Within ML-r2SCAN with HSE06 band edges, a Eu_Bi center in Bi2O3 (Pccn) (remark: further charges may be stable) is found to have an acceptor ionization energy (0/-1) of 2.4 eV.
Li on H's site in C12H8O14Sr2 (P-1) was studied in ML-r2SCAN with HSE06 band edges (remark: further charges may be stable), where its acceptor ionization energy (0/-1) equals 3.7 eV.